FeAs on GaN(0001) was studied in ML-r²SCAN with HSE06 band edges (remark: this method failed a lab check), where its electron barrier equals 0.74 eV.